# Properties predicted by machine learning for materials that may not exist

ML-r2SCAN with HSE06 band edges gives Rh2Ge on H-terminated diamond(001) (remark: this method failed a lab check) an E_c − E_F at the interface of 4.91 eV.
ML-r2SCAN+rVV10 gives ErTlS2 (R-3m) (T/K = 300) a lattice thermal conductivity κ_pure of isotopically pure material of 2.11 W/mK.
ML-HSE06 predicts that Sc4Hf3Zr2C6N2HF (R-3m) has a predicted energy band gap of 0.00 eV.
ML-r²SCAN gives a neutral Zr vacancy in CaCu3Zr4O12 (Im-3) (Zr-rich) a formation enthalpy of 14.50 eV.
ML-r2SCAN with HSE06 band edges predicts that a substitutional Pt impurity at the Sr site in V3BiSr2O11 (P-1) (defect formation energy minimized over growth conditions) (remark: further charges may be stable) has a formation energy with the Fermi level at midgap of 1.73 eV.
an ML model of a learned potential gives amorphous Si56Sc44 oxynitride with 33% N a ρ of 3.16 g/cm3.
ML-HSE06 + spin-orbit coupling gives Al0.6875Ga0.3125N/In0.1875Al0.8125N on Al0.5625Ga0.4375N(10−10) (remark: this method failed a lab check) a valence-band edge of the first layer above that of the second layer of -0.22 eV.
ML-r2SCAN+rVV10 predicts that the Rh(111)/ML phosphorene contact has an energy per unit area to separate the interface into unrelaxed slabs of 3.84 J m-2.
ML-r2SCAN+rVV10 with HSE06 band edges gives trigonal PdTe2(0001) on top of monoclinic PrNbO4(010) (remark: this method failed a lab check; 4f levels left out) an E_c − E_F at the interface of 1.96 eV.
an ML model of a learned potential gives amorphous Sb81Mg14Ti5 oxide a ρ of 4.31 g/cm3.
ML-r2SCAN+rVV10 with HSE06 band edges gives P-3m1 BaMg2As2(0001) on F-43m InP(111)B a valence-band edge of the film above that of the substrate of 0.02 eV.
ML-r2SCAN+rVV10 gives the In(101)/TaN-terminated Ta2N(11−21) (ε-Fe2N structure) interface (remark: this method failed a lab check) a work of separation of 2.30 J m-2.
ML-r2SCAN with HSE06 band edges gives interstitial I in RbRhIF3 (P-1) (remark: further charges may be stable) an acceptor ionization energy (0/1−) of 1.59 eV.
ML-r2SCAN+rVV10 predicts that tetragonal TiAl3(112) deposited on cubic GaN(110) (remark: this method failed a lab check) has a work of separation of 2.51 J m-2.
ML-r2SCAN+U+rVV10 predicts that ZnFe4Ag4F24 (P-1) has an enthalpy of formation of -1.98 eV atom⁻¹.
an ML model of a dielectric-dependent hybrid + spin-orbit coupling predicts that BaSnO3/BaGeO3 on KTaO3(001) (remark: this method failed a lab check) has a valence-band edge of the first layer above that of the second layer of -0.73 eV.
ML-r2SCAN+rVV10 predicts that a neutral Al vacancy in ordered Al0.25Ga0.75P (P-43m) (Al-rich growth conditions) has a formation enthalpy of 5.29 eV.
ML-r²SCAN gives the BaSi6/3C-SiC(001) metal-semiconductor junction an interface energy E_int of 1.16 J m-2.
ML-r2SCAN+rVV10 gives amorphous C37H26Si28Hf9 at 1.893 g/cm³ (remark: a learned potential made the glass) an energy of formation from the elements of -0.04 eV atom⁻¹.
ML-r2SCAN+rVV10, averaged at 300 K predicts that Si2GeB3P3O18 (Ama2) has a mean hole effective mass m_h* of 7.3 m_0.
ML-HSE06 predicts that O vacancy in ZnSiO3 (R-3c) (remark: further charges may be stable) has an acceptor ionization energy (0/1−) of 5.41 eV.
ML-r²SCAN predicts that PtCo3Sc2 (Pmn21) has an enthalpy of formation of -0.53 eV atom⁻¹.
ML-r²SCAN predicts that Pd8PTe2 (C2/m) has a ħω_p of 3.67 eV.
ML-r2SCAN+rVV10 predicts that P63/mmc VP(10-10) on Fm-3m BaF2(111) (remark: this method failed a lab check) has a work of separation of 0.48 J m-2.